compound	space group	case	theory	surface energy [J/m2]
CuAu₅ (100) surface	Cmmm, no. 65	-	ML-DFT-r2SCAN	1.03
ordered Hg₀.₇₅Cd₀.₂₅Se (001) surface	I4̄2m, no. 121	-	ML-r²SCAN+rVV10	0.27
La₂Sn₂O₇ (021) surface	Pmmn, no. 59	-	ML-r²SCAN+rVV10	1.42
Sc₅Se₄O (310) surface	I4/m, no. 87	-	ML-DFT-r2SCAN	0.52
Sc₅Se₅O₃ (001) surface	P2₁, no. 4	-	ML-r²SCAN+rVV10	0.63
Ti6V2O	P-3m1	(10-10) surface	ML-DFT-r2SCAN	2.03
Mg16Se15Cl	I-43m	(100) surface	ML-DFT-r2SCAN	0.56
In₃Co₇ (201) surface	C2/m, no. 12	-	ML-DFT-r2SCAN	1.22
NiHgSe₂ (102) surface	I4̄2d, no. 122	-	ML-DFT-r2SCAN	0.33
Ta₆Ti₃N₄ (110) surface	P2₁2₁2₁, no. 19	-	ML-DFT-r2SCAN	2.60
Y2Cu5Al5	Cmmm	(110) surface	ML-DFT-r2SCAN	1.59
Zr₃Ru₄Bi (110) surface	Im3̄m, no. 229	-	ML-r²SCAN+rVV10	1.77
Ca₂Pd₃Cu (011̄2) surface	R3̄m, no. 166	-	ML-DFT-r2SCAN	1.15
HfTaN2	Ccc2	(010) surface	ML-r²SCAN+rVV10	2.49
Mg₆ThO₈ (111) surface	Fm3̄m, no. 225	-	ML-DFT-r2SCAN	1.14
CsBa₂In₂O₇ (001) surface	I4/mmm, no. 139	-	ML-DFT-r2SCAN	0.35
Ru₃CuGa₄ (001) surface	Pmmm, no. 47	-	ML-DFT-r2SCAN	1.66
Lu₅Th₂Ir₆ (001) surface	I4/mmm, no. 139	-	ML-DFT-r2SCAN	0.99
Ca3Mg3Ga8	Immm	(100) surface	ML-r²SCAN+rVV10	1.07
Sn₂IrO₆ (201) surface	Pnnm, no. 58	-	ML-r²SCAN+rVV10	1.67
CdSbAs (101̄0) surface	P3m1, no. 156	-	ML-r²SCAN+rVV10	0.57
Ac3BiTe3	R3c	(0001) surface	ML-DFT-r2SCAN	0.62
Ca7SiN6	Ibam	(103) surface	ML-DFT-r2SCAN	1.12
LuGaSe₂ (201̄) surface	Cc, no. 9	-	ML-r²SCAN+rVV10	0.54